{"formula": "Cs2CaCd2HCl9", "sg": "#14", "case": "(111)-oriented surface", "xc": "ML-r2SCAN+rVV10", "surface energy σ [J/m2]": 0.28}